Compound; Space group; Functional; Result
Bi4Pt2Rh; C2/m; ML-r²SCAN; plasma frequency ω_p 4.9 eV
Au2Bi5Sr5Ba4; C2221; ML-r²SCAN+rVV10; plasma frequency ω_p 0.9 eV
Ba6CoPt2; P21/c; ML-r²SCAN; plasma frequency ω_p 1.5 eV
Mn7C; C2/m; ML-r²SCAN, from the Fermi surface; average unscreened plasma frequency 2.4 eV
CaCu4In; F-43m; ML-r²SCAN; plasma frequency ω_p 5.3 eV
Zr8GaTePdC4S; P3; ML-r²SCAN; plasma frequency ω_p 2.4 eV
GaFe2YAs; P4/nmm; ML-r²SCAN; plasma frequency ω_p 2.9 eV
Sn2Au3Ge; P4/mcc; ML-r²SCAN, from the Fermi surface; average unscreened plasma frequency 7.2 eV
Y5Pt2; C2/c; ML-r²SCAN; plasma frequency ω_p 1.8 eV
In5MgGa4; P4/mmm; ML-r²SCAN; plasma frequency ω_p 9.1 eV
Fe15Cu7Si3GePt18; P3; ML-r²SCAN; plasma frequency ω_p 3.3 eV
ScCu3Au12; P6322; ML-r²SCAN; plasma frequency ω_p 5.1 eV
Ni6GeAs; P4/mmm; ML-r²SCAN; plasma frequency ω_p 2.9 eV
Ni2BaGeN2; P21/m; ML-r²SCAN; plasma frequency ω_p 1.9 eV
ordered SrMg0.5Zn0.5Ag; Ibam; ML-r²SCAN; plasma frequency ω_p 4.0 eV
Ga4Zr3; Cmcm; ML-r²SCAN; plasma frequency ω_p 3.0 eV
NiCoSrAs2; P-6; ML-r²SCAN; plasma frequency ω_p 3.1 eV
InMn14Nb; P4/mmm; ML-r²SCAN; plasma frequency ω_p 2.9 eV
Pb2SeAt; R-3m; ML-r²SCAN+rVV10; plasma frequency ω_p 4.0 eV
FeTa2Ge6; Immm; ML-r²SCAN; plasma frequency ω_p 2.7 eV
PtBe; P4/mmm; ML-r²SCAN; plasma frequency ω_p 7.7 eV
Ca2Pd6ZnB; R-3m; ML-r²SCAN; plasma frequency ω_p 3.6 eV
AlZn2Ir; Immm; ML-r²SCAN; plasma frequency ω_p 5.3 eV
RhBa2; I4/mmm; ML-r²SCAN; plasma frequency ω_p 3.1 eV
BaAgGa2Sn; Imm2; ML-r²SCAN; plasma frequency ω_p 4.2 eV
Pt2Ti7TaHf10; C2/m; ML-r²SCAN; plasma frequency ω_p 2.1 eV
Mg9ZrIn12Co4; P4332; ML-r²SCAN; plasma frequency ω_p 2.4 eV
BaPdPtAl2; P4/nmm; ML-r²SCAN; plasma frequency ω_p 4.3 eV
Sn3NiCo2; P-6m2; ML-r²SCAN; plasma frequency ω_p 3.8 eV
RhPd4ZrSe8; Pmna; ML-r²SCAN; plasma frequency ω_p 1.7 eV
AlTi2O4; P6/mmm; ML-r²SCAN; plasma frequency ω_p 2.2 eV
GaIrCeH; P4/nmm; ML-r²SCAN; plasma frequency ω_p 1.9 eV